* Pd8In2Bi (P4/mmm): ML-r²SCAN Θ_D 268 K